ML estimates (not calculations):

With ML-r²SCAN, we obtain for Pt2SnB (Pmmm) a ρλ along the worst axis of 17.7 ×10⁻¹⁶ Ω m².